Bi [R-3m], dilute Ta solute by ML-r2SCAN+rVV10 -> solution energy referenced to the solute's elemental chemical potential 3.18 eV
Ir [Fm-3m, No. 225], dilute Cr dopant by ML-r2SCAN meta-GGA -> solution energy referenced to the solute's elemental chemical potential -0.88 eV